Compound	Symmetry	System	Theory	Remark	Result
monolayer Bi2Te3 on Ag(100)	-	-	ML-r2SCAN+rVV10	-	work of separation without relaxation 0.82 J/m^2
K6Fe4Ni8As3	P-1	neutral Ni vacancy, Ni-rich	ML-r2SCAN+rVV10	-	energy of formation 0.53 eV
NiIrGe2	P4/mmm	-	ML-DFT (r2SCAN)	-	bulk modulus B 182 GPa
Fm-3m Ag(100) on F-43m AlSb(110)	-	-	ML-r2SCAN+rVV10 with HSE06 band edges	this method failed a lab check	electron injection barrier 1.03 eV